Estimates for ideal, clean interfaces

Formula	Theory	Remark	Separation work [J m⁻²]
P63/mmc TiSe(10-10) on Fmmm Cs2P3(001)	ML-predicted r²SCAN+rVV10	this method failed a lab check: work of separation	0.3